These calculated values have been blurred a little, so none is exact.

Approximate r²SCAN predicts the migration energy barrier E_m parallel to the (0 0 1) plane for vacancy-mediated Si diffusion on the La sublattice in lanthana (La2O3) (P-3m1, trigonal, hexagonal, q = -2) (remark: The lowest form's or the saddle's largest moves, in the smaller cell and then in HSE06, add up to over 0.8 Å, so HSE06's value is less sure) to be 1.98 eV.
For the ε(-/2-) − E_v for Li on Ga's site next to interstitial F in wurtzite GaN (P63mc) (remark: Li_Ga–F_i can rearrange into a lower defect), the approximate HSE value is 2.54 eV.
The entry for an amorphous Ti0.33(Si,Ge)0.67 contact on Si0.5Ge0.5 (sample 4) with As in place of the plane-2 Si atom at site 3 (adjacent to 1 Ti, 3 Ge and 1 Si) records the approximate HSE06 with spin–orbit coupling electron barrier height shift as about -0.26 eV.
Approximate r²SCAN | Tc-doped Ta at 600 K | free energy of grain boundary segregation | about -0.21 eV
Next is B in place of Ga or In at the interface of In0.5Ga0.5P on GaAs(001) (1.56×10¹⁴ per cm²), where approximate r²SCAN puts the energy of segregation to the interface from within In0.5Ga0.5P at about -0.08 eV.
Going by approximate r2SCAN (Ansatz, on a learned potential's structure, coarse mesh), the segregation energy per point defect for a (11-22) grain boundary in ruthenium doped interstitially with carbon at position 1 should be about -1.3 eV.
The approximate HSE result for the ε(0/-) − E_v of Ca_Ga in wurtzite gallium(III) nitride (P63mc, hexagonal) is 0.63 eV.
The approximate r²SCAN upper bound on the 3D migration barrier for vacancy-mediated S diffusion on the O sublattice in gallium(III) oxide (Ga2O3) (C2/m, monoclinic, β-phase, q = 0) is about 4.44 eV.
For the migration energy along [1 2 -1] for interstitial Ge diffusion in LAO (LaAlO3) (R-3c, rhombohedral, rhombohedral, q = +4), the approximate r²SCAN value is about 1.16 eV.
Approximate r2SCAN+rVV10 with HSE06 band edges electron barrier from PbTe into TlBiS2 for TlBiS2 (0001) [R-3m] on a PbTe (111) [Fm-3m] substrate: 0.3 eV.
Approximate HSE predicts the binding energy of the complex for Fermi level at the host's own trapped hole's level (positive = bound) for the Nb_Ti-Al_Ti associate in antiferrodistortive STO (remark: sensitive to the host's soft mode; the perfect host can distort, which the reference lacks) to be 0.1 eV.
Modelling the 2D heterostructure GeSe/SnS2 (remark: unreliable, as it has next to no gap) with approximate r2SCAN+rVV10 with HSE06 band edges, one finds that the electron barrier from SnS2 into GeSe is 1.3 eV.
